HgP2Sr2 (space group I4/mmm), antisite Sr on the Hg sublattice (Sr_Hg) by ML-r2SCAN+rVV10 with HSE06 band edges (remark: further charges may be stable) → E(+1/0) - E_VBM 0.17 eV
junction between LaLuO3 and SrTiO3 on SrZrO3(001) by an ML model of a dielectric-dependent hybrid+SOC (remark: this method failed a lab check) → conduction band offset ΔE_c (positive if lower in LaLuO3) -3.34 eV
junction between In0.3125Al0.3125Ga0.375As0.3125P0.6875 and In0.8125Al0.1875P on Si(001) by ML-HSE06+SOC (remark: this method failed a lab check) → conduction band offset ΔE_c (positive if lower in In0.3125Al0.3125Ga0.375As0.3125P0.6875) -0.10 eV
Ca2MgNi2(011) surface (space group Immm) by ML-r²SCAN → surface energy per unit area 0.86 J m⁻²
AgO8Sb3(100) surface (space group Immm) by ML-r²SCAN → surface energy per unit area 1.00 J m⁻²
BaO4W-II, F on the O site (F_O) by ML-r2SCAN with HSE06 band edges (remark: further charges may be stable) → E(+1/0) - E_VBM 3.92 eV
V in Ni at 800 K by ML-r²SCAN → grain boundary segregation free energy -0.18 eV
AsPtZn (space group P4/nmm) by ML-r²SCAN → bulk modulus K 128 GPa
C6Hf6N22Zr21 (space group R-3m) by ML-r²SCAN → bulk modulus K 260 GPa
Ge3IrMg4 (space group P4/mmm) by ML-r2SCAN+rVV10 → predicted energy band gap 0.00 eV
Cu5Ni5Zn2(111) surface (space group Cmmm) by ML-r²SCAN → surface energy per unit area 1.88 J m⁻²
SrF2(110) [Fm-3m]/Pb2O3(100) [P21/c] by ML-r2SCAN+rVV10 (remark: this method failed a lab check) → interface separation energy 0.53 J m⁻²
non-crystalline Ta0.87Pb0.13O2.305 by ML-r2SCAN+rVV10 (remark: a learned potential made the glass) → modulus of elasticity in tension 78 GPa
Ba2Ca4Ni (space group I4/mmm) by ML-r²SCAN → E_form 0.02 eV/atom
a-Si31.7Ba2.4O65.9 by ML-r2SCAN+rVV10 (remark: a learned potential made the glass) → formation energy per atom -3.01 eV/atom
ZnF2(100) [P42/mnm]/CuGaS2(110) [I-42d] by ML-r2SCAN+rVV10 (remark: this method failed a lab check) → interface separation energy 0.68 J m⁻²
F2NaNbO2 (space group P21/c), temperature: 300 K by ML-r²SCAN → phonon thermal conductivity of the isotopically pure crystal 2.05 W/(m K)
C7H10FN3O3S (space group P-1) by ML-r2SCAN+rVV10 → electron band mass 7.0 mₑ
Nb14TaW (space group Cmmm), neutral vacancy on the Ta sublattice (V_Ta), Ta-rich chemical potentials by ML-r²SCAN → ΔE_f 2.99 eV
1L SnO contacted by Ta(111) by ML-r2SCAN+rVV10 with HSE06 band edges (remark: this method failed a lab check) → barrier height Φ_Bn 1.83 eV
junction between Si0.71875Ge0.28125 and Si0.90625Ge0.09375 on Si(110) by ML-HSE06+SOC (remark: this method failed a lab check) → conduction band offset ΔE_c (positive if lower in Si0.71875Ge0.28125) -0.04 eV
interface between Ni3Sn4 and InGaAs2(001) by ML-r²SCAN → interface energy per unit area 0.84 J m⁻²
Pt, dilute solid solution of iron by ML-r²SCAN → enthalpy of solution from the pure element -1.36 eV
Li3LaHf3N6 (space group P3) by ML-r²SCAN (remark: without LO-TO splitting) → highest-frequency Γ mode without LO–TO splitting 722 cm⁻¹
FeInGe2O7 (space group C2) by ML-r²SCAN → total (electronic + ionic) dielectric constant 12.1
YMg2Al2 (space group I4/mmm) by ML-r²SCAN → Drude plasma energy ħΩ_p 4.33 eV
Cu2O4Sr3 (space group C2/m) by ML-HSE06 → predicted energy band gap 3.28 eV
crystalline PbC gate on Al2O3, with 4.5 interfacial O atoms per nm² by ML-r²SCAN (remark: a learned potential made the glass) → unrelaxed work of separation 1.97 J m⁻²
interface between NbSi2 and AlGaN2(000-1) by ML-r²SCAN → interface energy per unit area 1.66 J m⁻²
ordered LiIn0.5Al0.5(001) surface (space group Pmma) by ML-r²SCAN → vacuum work function 3.67 eV
BiCu2OsTi8 (space group Cmcm) by ML-HSE06+D3 → predicted energy band gap 0.00 eV
interface between Ti2N and ZnTe(001) by ML-r²SCAN → interface energy per unit area 0.95 J m⁻²